Estimates from a network trained on simulations (not first-principles results):

When Y6CrGe2S14 in P1 is calculated with ML-r2SCAN+SOC, the valence spin splitting is 6.85 meV.
When Cs3K4MgIn2Ag3As6 in Pccm is calculated with ML-DFT-r2SCAN, the volume is 31.4 Å³/atom.
We ran ML-r2SCAN+rVV10 on ordered Mg0.2Cd0.8Te in R3m, No. 160 (temperature: 300 K) and found that its tunnelling percent of conductivity is 2.5.
When La2NiPt4Si3 in P-4m2, No. 115 is calculated with ML-DFT-r2SCAN, the magnetisation is 0.034 T.
When SrBaY4Se8 in R3m, No. 160 (temperature: 300 K) is calculated with ML-r2SCAN+rVV10, the heat capacity weighted anharmonic linewidth percent of frequency is 1.79.
When Ag5Zn2Rh4 in C2/m, No. 12 is calculated with ML-DFT-r2SCAN, the mean sound speed is 2.33 km/s.
When Sc3Pt2Yb9 in Immm is calculated with ML-DFT-r2SCAN, the interband ε2 (5 eV) is 4.55.
When SrThAs2 in Fm-3m, No. 225 is calculated with ML-r2SCAN+SOC, the conduction spin splitting is 0.0 meV.
We ran ML-DFT-r2SCAN on Ca2Rh3IrGe4 in P-4m2, No. 115 and found that its lowest plasma frequency is 3.52 eV.
When Cu3ZnSe4 in P-43m, No. 215 is calculated with ML-r2SCAN+rVV10, the cohesive energy with spin-orbit coupling is 3.31 eV/atom.
When Cs5Zr5Cu5Te6S9 in P3, No. 143 is calculated with ML-DFT-r2SCAN, the density is 4.66 g/cm³.
We ran ML-r2SCAN+U on Sr3Mg2Fe(CO3)6 in P-1, No. 2 and found that its gap slope with pressure is -14 meV/GPa.
When Ca3Pt4In2Ga2 in P-3m1, No. 164 is calculated with ML-DFT-r2SCAN, the reflectance (633 nm) is 60.8 %.
When AgHgPO4 in Fdd2, No. 43 is calculated with ML-DFT-r2SCAN, the vibrational free energy (298 K) is 27 meV/atom.
We ran ML-DFT-r2SCAN on V6Mn5Sn in Immm and found that its interband ε2 (1.25 eV) is 23.2.
When Bi5Pd2Ge3Sb5O30 in P-1, No. 2 is calculated with ML-DFT-r2SCAN, the r2SCAN gap without the coupling is 1.61 eV.
We ran ML-r2SCAN shifted to the HSE06 gap on LiAc2IrO6 in R-3 and found that its refractive index at 589 nm (across c) is 1.81.
We ran ML-DFT-r2SCAN on Ta2Ti16CoSi3C14 in P4mm and found that its magnon bandwidth is 111 meV.
When CaAg4In6 in P-6m2 is calculated with ML-DFT-r2SCAN, the interband ε2 (5 eV) is 2.54.
When Ba3AlN3 in P2_1/c, No. 14 is calculated with ML-r2SCAN shifted to the HSE06 gap, the refractive index at long wavelengths is 2.53.
We ran ML-DFT-r2SCAN on Ba2CaCo3As3 in R-3m, No. 166 and found that its Young's modulus is 74 GPa.
When ZnNi3Te4As4S29 in C2, No. 5 is calculated with ML-r2SCAN+rVV10, the estimated least direct gap is 0.73 eV.
We ran ML-rev-vdW-DF2 on ScInTe3 in Cmc2_1, No. 36 and found that its volume is 33.0 Å³/atom.
When amorphous Ge0.31Te0.13Se0.56 is calculated with ML-r2SCAN+rVV10 (remark: a learned potential made the glass), the mean bond length is 2.428 Å.